Formula	Space group	System	Functional	Remark	Result
P-6m2 WC(11-20) on I4/mmm Ba2PbO4(001)	-	-	ML-r2SCAN+rVV10	this method failed a lab check	work of separation 2.42 J/m²
YbAuSi	C2221	-	ML-DFT (r2SCAN)	-	plasma frequency 2.26 eV
a-Si₀.₉Ba₀.₁O₁.₉/GaN	-	-	ML-r2SCAN with hybrid band edges	a learned potential made the glass; this method failed a lab check	electron barrier 3.55 eV
MgPd5Bi	R32	(10-17) surface	ML-DFT (r2SCAN)	-	adsorption energy of OOH by r2SCAN 3.23 eV
Zn4TeSe3	R3m	Ga on Zn's site	ML-r2SCAN+rVV10 with HSE06 band edges	further charges may be stable	transition level above valence band (+1/0) 1.46 eV
Ru impurity in Ti at T = 800 K	-	-	ML-DFT (r2SCAN)	-	free energy of segregation to grain boundaries -0.53 eV
Nd10Sn6Bi2Pd7O3	P1	-	ML-DFT (r2SCAN)	4f levels left out	estimated band gap 0.00 eV
(0001) hexagonal MnAlZn₂Ge₂ surface	P6₃/mmc	-	ML-DFT (r2SCAN)	-	work function 4.43 eV
cubic manganese metal (Mn)	P4₁32	dilute S impurity	ML-DFT (r2SCAN)	-	heat of solution from its element -0.50 eV
orthorhombic Sc₃Ga₃Ni₃Ir₃Rh₄	Pmmm	-	ML-DFT (r2SCAN)	-	plasma frequency 3.25 eV
LiPd2Ga	P63/mmc	-	ML-DFT (r2SCAN)	-	phonon-limited resistivity at 300 K 8.9 μΩ cm
monoclinic Na₅H₇S₄O₁₈	P2₁	-	ML-DFT (r2SCAN)	-	estimated band gap 6.22 eV
AuSbTe	C2/c	neutral Au vacancy, Au-rich	ML-DFT (r2SCAN)	-	formation energy 0.96 eV
R-3m KLuS2(10-14) on P63/mmc WSe2(0001)	-	-	ML-r2SCAN+rVV10 with HSE06 band edges	-	valence offset (film less substrate) -0.29 eV
tetragonal Rh₂ZnGa₂	P4/mbm	-	ML-DFT (r2SCAN)	-	plasma frequency 5.03 eV
K2TaNbO6	R3	K migration by the vacancy mechanism, charge: 1, path: the easiest	ML-HSE06 on a learned potential's paths	-	migration barrier 0.89 eV